Learned estimates of DFT results for real and hypothetical materials:

Compound  Theory  Remark  Result
Ba3SiO5(112) on CuGaS2(110)  ML-r2SCAN+rVV10 with HSE06 band edges  -  valence band discontinuity ΔE_v (positive if higher in Ba3SiO5) 0.44 eV
Al2TiO5(010) on Cs2ZrCl6(111)  ML-r2SCAN+rVV10 with HSE06 band edges  -  valence band discontinuity ΔE_v (positive if higher in Al2TiO5) -0.96 eV
P2O5(100) on AgGaTe2(110)  ML-r2SCAN+rVV10 with HSE06 band edges  -  valence band discontinuity ΔE_v (positive if higher in P2O5) -6.10 eV
PrCuS2(001) on As2Te3(201)  ML-r2SCAN+rVV10 with HSE06 band edges  4f levels left out  valence band discontinuity ΔE_v (positive if higher in PrCuS2) -0.34 eV
Fm-3m SrF2(111) on P42/mnm TiO2(100)  ML-r2SCAN+rVV10 with HSE06 band edges  -  valence band discontinuity ΔE_v (positive if higher in SrF2) -2.38 eV
P-3m1 BaMg2Sb2(0001) on I4/mmm Tb2O2Te(101)  ML-r2SCAN+rVV10 with HSE06 band edges  4f levels left out  valence band discontinuity ΔE_v (positive if higher in BaMg2Sb2) 0.83 eV
GaAs(111)A on BaTiF6(01-12)  ML-r2SCAN+rVV10 with HSE06 band edges  -  valence band discontinuity ΔE_v (positive if higher in GaAs) 6.01 eV
Ia-3 AgSbF6(110) on Pnma LaGaO3(001)  ML-r2SCAN+rVV10 with HSE06 band edges  -  valence band discontinuity ΔE_v (positive if higher in AgSbF6) -1.07 eV